Machine-learning estimates, not calculations

Q: What does ML-estimated r2SCAN+rVV10 give for PdCoO2(01-15) [R-3m]/CoGe(110) [C2/m]?
A: The work of separation W_sep is 2.86 J/m².

Task: estimate the ML-estimated r2SCAN+rVV10 result for Ni3Ge(111) [Pm-3m]/Co2FeSi(111) [Fm-3m].
Answer: work of separation W_sep 4.15 J/m²

Q: What does ML-estimated r2SCAN+rVV10 give for Nb2AlC(0001) [P6_3/mmc]/W(111) [Im-3m]?
A: The work of separation W_sep is 5 J/m².

Q: What does ML-estimated r2SCAN+rVV10 give for FePt(100) [P4/mmm]/SrF2(110) [Fm-3m] (remark: this method failed a lab check: work of separation)?
A: The work of separation W_sep is 0.66 J/m².